ML-r²SCAN predicts that YbZrLa2 (Cmcm) has a reflectance (550 nm) of 64.3 %.
ML-r²SCAN gives UMn4Pd4 (P4/mmm) a reflectance (550 nm) of 52.6 %.
ML-r²SCAN predicts that Ca2AgZn4Ge3 (P-4m2) has a reflectance (550 nm) of 48.6 %.
ML-r²SCAN gives Hf4NaGaP2 (P1) a reflectance (550 nm) of 45.6 %.
ML-r²SCAN predicts that Rh5HgSn6 (P4/mmm) has a reflectance (550 nm) of 50.5 %.
ML-r²SCAN gives Ti4Ga2CO (P-3m1) a reflectance (550 nm) of 53.1 %.
ML-r²SCAN predicts that YbTaNbMo2N3 (R-3m) has a reflectance (550 nm) of 51.4 %.
ML-r²SCAN predicts that Ni3CoPd2In3 (P-62m) has a reflectance (550 nm) of 53.7 %.
ML-r²SCAN predicts that Cu4Au5Ga (P4/mmm) has a reflectance (550 nm) of 67.0 %.
ML-r²SCAN gives Zr3Ag (P4/mmm) a reflectance (550 nm) of 61.7 %.
ML-r²SCAN gives La6Zn3Si6Pd4 (P1) a reflectance (550 nm) of 48.6 %.
ML-r²SCAN predicts that La2Pd (Cmc21) has a reflectance (550 nm) of 63.1 %.
ML-r²SCAN gives Zr2CoPtCu2Al2 (P-4m2) a reflectance (550 nm) of 44.8 %.
ML-r²SCAN predicts that Sr2La2IrPd2Pt2 (Amm2) has a reflectance (550 nm) of 47.3 %.
ML-r²SCAN gives ScRu2Bi (Fm-3m) a reflectance (550 nm) of 53.6 %.
ML-r²SCAN+rVV10 gives Ta20H20Sb6O4PSe8 (P-1) a reflectance (550 nm) of 40.3 %.